Rough figures, taken from calculations and perturbed at random

With approximate HSE06, we obtain for Cu migration by the interstitial mechanism in TiO2 (space group I41/amd) (anatase, charge +1) a migration barrier (in all three dimensions) of 0.76 eV.
Calculations on mobile interstitial Ag, q = +1 in Ge (space group Fd-3m) (diamond-cubic) with approximate HSE06 yield a migration energy (in all three dimensions) of 0.18 eV.
With approximate r2SCAN, we obtain for the 0 state of Pt atom at an interstitial site in bulk hexagonal BN a hopping barrier for long-range diffusion (within the (0 0 1) plane) of 0.09 eV.
Calculations on the Pt interstitial [0] in GaN (space group P63mc) (wurtzite) with approximate r2SCAN yield a diffusion barrier (within the (0 0 1) plane) of 1.27 eV.
Calculations on F(i) in NiSi2 (fluorite-type) with approximate r2SCAN yield a rate-limiting migration barrier (in all three dimensions) of 0.97 eV.
Calculations on migration of interstitial Ru in ZnSe (space group F-43m) (zinc-blende, charge +2) with approximate r2SCAN (remark: The program warned of excitonic_instability at the lowest form or on the highest hop, so an electronic state may not be the lowest; At the highest saddle the closed shell isn't the lowest electronic state; If the spin changes on the way, to 2 unpaired electrons, the barrier in r2SCAN in the smaller cell could be as low as 1.50 eV; If the spin changes on the way, to 4 unpaired electrons, the barrier in r2SCAN could be as low as 1.34 eV) yield a diffusion barrier (in all three dimensions) of 1.81 eV.
With approximate r2SCAN, we obtain for the +1 state of Ga interstitial in LaAlO3 (space group R-3c) (rhombohedral) an energy barrier for diffusion (excluding formation) (in all three dimensions) of 0.49 eV.
Calculations on the Hf_In-V_In pair in the -2 charge state in In2O3 (bixbyite) with approximate HSE06 yield a migration barrier (in all three dimensions) of 3.55 eV.
With approximate HSE06, we obtain for the 0 state of interstitial He in quartz-type GeO2 a migration barrier (along [0 0 1]) of 0.11 eV.
With approximate r2SCAN, we obtain for the +1 state of the Se_Si–V_Si complex in SiC (space group F-43m) (3C, unpaired electrons: 1) an activation energy for migration (in all three dimensions) of 6.38 eV.
Calculations on Mn atom at an interstitial site [+2] in AlN (space group P63mc) (wurtzite, unpaired electrons: 5) with approximate HSE06 yield a migration barrier (within the (0 0 1) plane) of 1.78 eV.
With approximate r2SCAN, we obtain for the Ag interstitial in the +1 charge state in SiGe (ordered zinc-blende) an energy barrier for diffusion (excluding formation) (in all three dimensions) of 0.24 eV.